Machine-learning estimates, not calculations

surrogate HSE06 gives Ge atom at an interstitial site in the +4 charge state in In2O3 [Ia-3] (bixbyite) an energy barrier for diffusion (excluding formation) of 1.5 eV.
surrogate HSE06 gives interstitial Cu as a nearest neighbour of Hf on the Al sublattice in α-Al2O3 (remark: shallow levels aren't counted) a 0/-1 charge-state transition energy above the VBM of 7.28 eV.